| formula | space group | case | theory | surface energy γ [J/m^2] |
|---|---|---|---|---|
| CoAuZn6 | P4/mmm | (104) surface | ML-r2SCAN | 1.0 |
| (0001)-oriented ScSb<sub>2</sub>Te<sub>4</sub>I surface | R3m | - | ML-r2SCAN+rVV10 | 0.1 |